Surrogate-model predictions

| Compound | Method | Remark | W_sep [J/m^2] |
|---|---|---|---|
| Cr5B3(001) on a Zr3Si(100) substrate | ML-predicted r2SCAN+rVV10 | - | 4.5 |
| Pnma NiGe(011) on P-62m TaN(10-10) | ML-predicted r2SCAN+rVV10 | - | 3.2 |
| R-3c Ba3W2O9(01-12) on Fd-3m Ca2Nb2O7(110) | ML-predicted r2SCAN+rVV10 | - | 1 |
| WSi2(001) on a NdMg2(111) substrate | ML-predicted r2SCAN+rVV10 | - | 3.2 |
| V2AlC(0001) on a NbGe2(10-10) substrate | ML-predicted r2SCAN+rVV10 | - | 3.9 |
| MgI2(0001) on a Mg3Sb2(10-11) substrate | ML-predicted r2SCAN+rVV10 | - | 0.2 |
| Nb3Sn(111) on a WN(0001) substrate | ML-predicted r2SCAN+rVV10 | - | 5.2 |
| Ni2In3(0001) on a Ni3P(110) substrate | ML-predicted r2SCAN+rVV10 | - | 2.1 |
| K3OI(100) on a B6O(01-12) substrate | ML-predicted r2SCAN+rVV10 | - | 2.4 |
| C2/m Nb6C5(021) on P63/mmc AuSn(10-11) | ML-predicted r2SCAN+rVV10 | - | 2.2 |
| BeTe(110) on a ThNiSn(110) substrate | ML-predicted r2SCAN+rVV10 | - | 1.1 |
| Pm-3m Ti3AlC(100) on I41/a BaWO4(001) | ML-predicted r2SCAN+rVV10 | this method failed a lab check: work of separation | 1.4 |
| Pt(110) on a ZnAl2S4(110) substrate | ML-predicted r2SCAN+rVV10 | this method failed a lab check: work of separation | 1.8 |
| LaMg(110) on a hexagonal NbN(10-10) substrate | ML-predicted r2SCAN+rVV10 | - | 2.7 |
| RuAl(100) on an As2Te3(001) substrate | ML-predicted r2SCAN+rVV10 | this method failed a lab check: work of separation | 4 |
| VB(111) on a Na(110) substrate | ML-predicted r2SCAN+rVV10 | - | 1.3 |
| Pnnm CrB4(001) on I4/mmm Li2CN2(101) | ML-predicted r2SCAN+rVV10 | this method failed a lab check: work of separation | 0.9 |
| Ho(0001) on a V2AlC(0001) substrate | ML-predicted r2SCAN+rVV10 | - | 3.6 |
| TiRu(110) on a SrNb4O6(001) substrate | ML-predicted r2SCAN+rVV10 | - | 2.2 |
| film of Bi(0001) on Si-terminated RuSi(111) | ML-predicted r2SCAN+rVV10 | this method has passed no lab check, and failed one on pairs that react | 0.9 |
| I4/mcm Ni2B(110) on Pm-3n W(100) | ML-predicted r2SCAN+rVV10 | - | 5.5 |
| NbRh3(110) on a Ta4AlC3(0001) substrate | ML-predicted r2SCAN+rVV10 | - | 5.5 |
| Pnma ZrPtGe(101) on I4/m Ti4O5(101) | ML-predicted r2SCAN+rVV10 | - | 3.4 |
| Pa-3 RuTe2(111) on Pnma PbCl2(001) | ML-predicted r2SCAN+rVV10 | - | 0.4 |
| Pm-3m Fe4N(100) on Fm-3m CaF2(110) | ML-predicted r2SCAN+rVV10 | this method failed a lab check: work of separation | 1 |
| film of Cd(0001) on Nb2C(01−12) | ML-predicted r2SCAN+rVV10 | this method has passed no lab check, and failed one on pairs that react | 2.4 |
| hexagonal NbN(10-10) on a CuNbO3(110) substrate | ML-predicted r2SCAN+rVV10 | this method failed a lab check: work of separation | 1.6 |
| Pm-3m Ti3AlC(110) on P63/mmc AgAlO2(10-10) | ML-predicted r2SCAN+rVV10 | this method failed a lab check: work of separation | 3.5 |
| Ca3SiO(100) on a SiGe(110) substrate | ML-predicted r2SCAN+rVV10 | - | 1.7 |
| ZnGa2O4(100) on a NdS2(010) substrate | ML-predicted r2SCAN+rVV10 | - | 1.8 |
| KMnF3(100) on a ZnIn2Se4(100) substrate | ML-predicted r2SCAN+rVV10 | - | 0.3 |
| TiSi2(010) [Fddd] on a BaGeO3(001) substrate | ML-predicted r2SCAN+rVV10 | this method failed a lab check: work of separation | 0.9 |